monoclinic zirconium trisulfide (001)/cubic lead telluride (100) heterojunction | ML-r2SCAN+rVV10 with HSE06 band edges | valence offset (film less substrate): -1.85 eV
TiCuIrPd₉ (Cm) | ML-DFT (r2SCAN) | estimated band gap: 0.00 eV
amorphous lanthanum titanium silicon oxide (La₀.₇Ti₀.₂₁Si₀.₀₉O₁.₆₅) | ML-DFT (r2SCAN) (remark: a learned potential made the glass) | static dielectric constant: 23.1
Ca₃Y₂Sb₄ (Pc), temperature: 300 | ML-DFT (r2SCAN) | mean lattice thermal conductivity with one isotope of each element at 300 K by the Boltzmann equation in r2SCAN: 1.59 W/(m K)
LuCoSi₂(010) surface (Cmcm) | ML-RPBE | adsorption energy of N by RPBE: -0.84 eV
a-SiBON (30.7 at.% Si, 7.7 at.% B, 38.8 at.% O and 22.8 at.% N) | ML-DFT (r2SCAN) (remark: a learned potential made the glass) | static dielectric constant: 5.05
AlAs0.1875Sb0.8125/In0.3125Al0.6875As0.1875Sb0.8125 on GaAs(001) | ML-HSE06+SOC (remark: this method failed a lab check) | electron barrier from the first layer into the second: 0.04 eV
In0.5Ga0.5P/Zn0.6875Mg0.3125Se on GaAs(001) | ML-HSE06+SOC (remark: this method failed a lab check) | electron barrier from the first layer into the second: 0.02 eV
Zr5Ga3C (P63/mcm), (11-20) surface | ML-DFT (r2SCAN) | surface energy: 1.89 J/m2
LaTi₄C₆(130) surface (Cmcm) | an ML model of the study of adsorption in HSE06 (starting from r2SCAN's structures) | adsorption energy of H by HSE06: -1.27 eV
Sr3Sn2O7 (I4/mmm) | ML-r2SCANh (remark: without LO-TO splitting) | highest zone-center phonon frequency: 749 cm-1
wurtzite-kesterite Ag₂ZnSnS₄, silver antisite on the zinc site (AgZn) | ML-DD-RSH-CAM (remark: further charges may be stable) | transition level above valence band (0/-1): 0.71 eV